{"compound": "monolayer MoSSe (Se side down) on NbS2", "method": "ML-r2SCAN+rVV10 with HSE06 band edges", "remark": "this method failed a lab check", "Φ_Bn [eV]": 1.84}
{"compound": "1L PbI2 in contact with Hf(10-10)", "method": "ML-r2SCAN+rVV10 with HSE06 band edges", "remark": "this method failed a lab check", "Φ_Bn [eV]": 0.94}
{"compound": "1L BiOBr in contact with Cu(100)", "method": "ML-r2SCAN+rVV10 with HSE06 band edges", "remark": "this method failed a lab check", "Φ_Bn [eV]": -0.51}
{"compound": "1L phosphorene in contact with AuIn2(111)", "method": "ML-r2SCAN+rVV10 with HSE06 band edges", "remark": "this method failed a lab check", "Φ_Bn [eV]": 0.37}
{"compound": "1L ZrS2 in contact with Ta(111)", "method": "ML-r2SCAN+rVV10 with HSE06 band edges", "remark": "this method failed a lab check", "Φ_Bn [eV]": 0.61}
{"compound": "1L ZrSe2 in contact with Mg(10-10)", "method": "ML-r2SCAN+rVV10 with HSE06 band edges", "remark": "this method failed a lab check", "Φ_Bn [eV]": 0.21}
{"compound": "1L PtTe2 in contact with Co(0001)", "method": "ML-r2SCAN+rVV10 with HSE06 band edges", "remark": "this method failed a lab check", "Φ_Bn [eV]": 0.92}
{"compound": "monolayer SnO on CoSi2(111)", "method": "ML-r2SCAN+rVV10 with HSE06 band edges", "remark": "this method failed a lab check", "Φ_Bn [eV]": 1.58}
{"compound": "monolayer GaSe on PtTe", "method": "ML-r2SCAN+rVV10 with HSE06 band edges", "remark": "this method failed a lab check", "Φ_Bn [eV]": 1.36}
{"compound": "1L WS2 in contact with NiSi2(110)", "method": "ML-r2SCAN+rVV10 with HSE06 band edges", "remark": "this method failed a lab check", "Φ_Bn [eV]": 1.01}
{"compound": "1L antimonene in contact with Pt3Sn(111)", "method": "ML-r2SCAN+rVV10 with HSE06 band edges", "remark": "this method failed a lab check", "Φ_Bn [eV]": 0.82}
{"compound": "1L h-BN in contact with Ir(111)", "method": "ML-r2SCAN+rVV10 with HSE06 band edges", "remark": "this method failed a lab check", "Φ_Bn [eV]": 3.76}